Q: What does ML-DFT-r2SCAN give for a (0 1 1)-oriented Sr5Ti5O13 surface (space group P-1, #2)?
A: The work function φ is 2.53 eV.